Predictions of a model fitted to DFT for known or invented materials (not first-principles results).

CoPd3Be5 (I4mm)
functional: ML-r2SCAN
tensile modulus: 238 GPa

cubic CdF2(111) on rhombohedral CdCN2(01-12)
functional: ML-r2SCAN+rVV10
closest atomic contact across the interface: 2.28 Å